Estimated by a model fitted to DFT

ML-predicted HSE06 run on rutile TiO2 [P42/mnm], nearest-neighbour pair of substitutional C on the O site and Re occupying one Ti site (remark: shallow levels aren't counted) finished: E(+8/+7) − E_VBM = 1.68 eV
ML-estimated HSE06 run on m-HfO2, Re substituting for Hf directly beside F at a site normally held by O (remark: shallow levels aren't counted) finished: ε(0/-1) above the valence band maximum = 4.7 eV
surrogate HSE06 run on rutile SnO2 [P42/mnm], Si_O-W_Sn complex (remark: shallow levels aren't counted) finished: ε(+4/+2) − E_V = 1.32 eV
ML-predicted HSE06 run on bulk 2H-WS2, nearest-neighbor pair of a vacancy on the tungsten site and selenium replacing a sulfur atom (remark: shallow levels aren't counted) finished: ε(-1/-2) referenced to the valence band edge = 0.8 eV
estimated HSE06 run on wurtzite AlN [P63mc], Cr at an interstitial site directly beside the Mo-on-Al substitution (remark: shallow levels aren't counted) finished: location of ε(+2/+1) above the valence band edge = 2.39 eV
ML-predicted HSE06 run on bixbyite In2O3 [Ia-3], complex of a copper interstitial and an oxygen atom at an interstitial site (remark: shallow levels aren't counted) finished: transition level above valence band (+3/+2) = 0.35 eV
ML-HSE06 run on α-Al2O3, Be replacing an Al atom paired with Sb replacing an Al atom (remark: shallow levels aren't counted) finished: transition level above valence band (+2/+1) = 0.29 eV
ML-predicted HSE06 run on cubic BN, one B atom in an interstitial position paired with Zr on the B sublattice at nearest-neighbour distance (remark: shallow levels aren't counted) finished: +1/0 level relative to the VBM = 3.38 eV
ML-HSE06 run on 4H-SiC, nearest-neighbor pair of S substituting for C and F on the C site (remark: shallow levels aren't counted) finished: transition level above valence band (+2/+1) = 2.04 eV
ML-HSE06 run on germanium, first-neighbour pair formed by the P_Ge substitutional defect and S on the Ge sublattice (remark: shallow levels aren't counted) finished: +1/-1 ionization level above the VBM = 0.74 eV
surrogate HSE06 run on bulk 2H-WSe2, nearest-neighbour pair of interstitial H and a single Ti atom replacing W (remark: shallow levels aren't counted) finished: 0/-1 thermodynamic level (from VBM) = 0.25 eV
estimated HSE06 run on alpha-quartz SiO2 [P3221], Ba_Si-Ga_Si pair (remark: shallow levels aren't counted) finished: transition level for +1/0 relative to the VBM = 1.26 eV
ML-HSE06 run on β-Ga2O3, In occupying one Ga site as a nearest neighbour of the C_i defect (remark: shallow levels aren't counted) finished: +1/0 level, VBM-referenced = 3.25 eV
ML-estimated hybrid DFT (HSE06) run on zinc-blende GaAs [F-43m], Si on As's site next to interstitial vanadium (V, which isn't a vacancy) (remark: shallow levels aren't counted) finished: charge-state transition level (+1/0) referenced to the VBM = 0.75 eV
surrogate HSE06 run on Hf0.5Zr0.5O2 in hafnia's polar orthorhombic form, with Hf and Zr in alternate (001) planes, complex of a Ti atom occupying a Hf site and substitutional W on the Hf sublattice (remark: shallow levels aren't counted) finished: location of ε(-2/-4) above the valence band edge = 5.09 eV
estimated HSE06 run on wurtzite BeO, La_Be-Se_O pair (remark: shallow levels aren't counted) finished: ε(+2/+1) − E_V = 1.35 eV
ML-estimated HSE06 run on wurtzite ZnO, interstitial Fe atom adjacent to a single Be interstitial (remark: shallow levels aren't counted) finished: location of ε(+3/+2) above the valence band edge = 1.43 eV
estimated HSE06 run on hexagonal La2O3, complex of Nb occupying one La site and Sr substituting for La at nearest-neighbour separation (remark: shallow levels aren't counted) finished: thermodynamic -1/-2 level above the valence band = 5.05 eV
ML-HSE06 run on fluorite CeO2, vacancy on the Ce sublattice with a single Be atom replacing Ce as its nearest neighbour (remark: shallow levels aren't counted) finished: transition level above valence band (-1/-2) = 1.45 eV
estimated HSE06 run on Si2N2O [Cmc21], Ta_Si-V_O complex (remark: shallow levels aren't counted) finished: ε(0/-1) referenced to the valence band edge = 4.39 eV
surrogate HSE06 run on diamond, extra, interstitial Cu atom next to a N_i interstitial (remark: shallow levels aren't counted) finished: ε(0/-1) above the valence band maximum = 4.8 eV
ML-HSE06 run on β-Si3N4, complex of Fe in place of one Si atom and Fe on the Si site (remark: shallow levels aren't counted) finished: location of ε(0/-1) above the valence band edge = 1.14 eV
ML-estimated HSE06 run on ZrSiO4 [I41/amd], Mn substituting for Si paired with Sr occupying one Si site at nearest-neighbour distance (remark: shallow levels aren't counted) finished: E(-1/-2) − E_VBM = 2.6 eV
ML-HSE06 run on monoclinic ZrO2, nearest-neighbour pair of the Zn_Zr substitutional defect and Mo at a site normally held by Zr (remark: shallow levels aren't counted) finished: transition level above valence band (+1/0) = 0.83 eV